Machine-learning estimates, not calculations

We ran ML-hybrid DFT (HSE06) on the oxygen-vacancy pair (O<sub>Hf</sub>–V<sub>O</sub>) in polar orthorhombic HfO<sub>2</sub> in No. 29 (remark: shallow levels aren't counted) and found that its (-6/-7) charge transition level above the VBM is 5.85 eV. We ran estimated hybrid DFT (HSE06) on the beryllium-vacancy pair (Be<sub>Hf</sub>–V<sub>O</sub>) in ordered Hf<sub>0.5</sub>Zr<sub>0.5</sub>O<sub>2</sub> in No. 7 (an ordered alloy) (remark: shallow levels aren't counted) and found that its acceptor ionization energy (0/-1) is 4.62 eV. We ran ML-predicted hybrid DFT (HSE06) on the arsenic-zirconium pair (As<sub>O</sub>–Zr<sub>Al</sub>) in theta-Al<sub>2</sub>O<sub>3</sub> (remark: shallow levels aren't counted) and found that its (+2/+1) charge transition level above the VBM is 1.84 eV. We ran ML-hybrid DFT (HSE06) on the hafnium-sodium pair (Hf<sub>Sn</sub>–Na<sub>Sn</sub>) in rutile SnO<sub>2</sub> (remark: shallow levels aren't counted) and found that its (-1/-2) charge transition level above the VBM is 1.37 eV. We ran ML-predicted hybrid DFT (HSE06) on the vacancy-fluorine pair (V<sub>O</sub>–F<sub>i</sub>) in α-quartz SiO<sub>2</sub> in No. 154 (remark: shallow levels aren't counted) and found that its (+1/-1) charge transition level above the VBM is 4.61 eV. When the arsenic-carbon pair (As<sub>F</sub>–C<sub>F</sub>) in α-CaF<sub>2</sub> is calculated with ML-estimated hybrid DFT (HSE06) (remark: shallow levels aren't counted), the acceptor ionization energy (0/-1) is 5.8 eV. When the chlorine-hafnium pair (Cl<sub>C</sub>–Hf<sub>C</sub>) in 4H-SiC is calculated with surrogate hybrid DFT (HSE06) (remark: shallow levels aren't counted), the (+3/+2) charge transition level above the VBM is 1.81 eV. When the silver-oxygen pair (Ag<sub>W</sub>–O<sub>i</sub>) in 2H-WSe<sub>2</sub> in No. 194 is calculated with ML-estimated hybrid DFT (HSE06) (remark: shallow levels aren't counted), the acceptor ionization energy (0/-1) is 0.48 eV. We ran ML-estimated hybrid DFT (HSE06) on the tungsten-carbon pair (W<sub>In</sub>–C<sub>i</sub>) in c-In<sub>2</sub>O<sub>3</sub> (remark: shallow levels aren't counted) and found that its (+5/+3) charge transition level above the VBM is 1.03 eV. When the manganese-niobium pair (Mn<sub>Ge</sub>–Nb<sub>Ge</sub>) in hexagonal GeO<sub>2</sub> is calculated with ML-hybrid DFT (HSE06) (remark: shallow levels aren't counted), the (+1/0) charge transition level above the VBM is 2.96 eV. When Zr on La's site next to interstitial La in rhombohedral LaAlO3 in R-3c is calculated with ML-hybrid DFT (HSE06) (remark: shallow levels aren't counted), the (+4/+3) charge transition level above the VBM is 3.91 eV. When the aluminum-chlorine pair (Al<sub>Si</sub>–Cl<sub>N</sub>) in sinoite (Si<sub>2</sub>N<sub>2</sub>O) is calculated with estimated hybrid DFT (HSE06) (remark: shallow levels aren't counted), the (+1/-1) charge transition level above the VBM is 4.46 eV. When the palladium-oxygen pair (Pd<sub>Ge</sub>–O<sub>i</sub>) in zinc-blende Si<sub>0.5</sub>Ge<sub>0.5</sub> (an ordered alloy) is calculated with estimated hybrid DFT (HSE06) (remark: shallow levels aren't counted), the acceptor ionization energy (0/-1) is 0.64 eV. We ran ML-predicted hybrid DFT (HSE06) on a defect pair of fluorine at an interstitial site and potassium substituting for zinc in InGaZnO4 in #10 (chemically ordered alloy) (remark: shallow levels aren't counted) and found that its (-1/-2) charge transition level above the VBM is 1.4 eV. We ran ML-predicted hybrid DFT (HSE06) on the lanthanum-copper pair (La<sub>W</sub>–Cu<sub>i</sub>) in 2H-WS<sub>2</sub> in No. 194 (remark: shallow levels aren't counted) and found that its acceptor ionization energy (0/-1) is 0.56 eV. When the arsenic-vacancy pair (As<sub>Mg</sub>–V<sub>O</sub>) in rock-salt MgO is calculated with ML-predicted hybrid DFT (HSE06) (remark: shallow levels aren't counted), the (+5/+4) charge transition level above the VBM is 1.14 eV.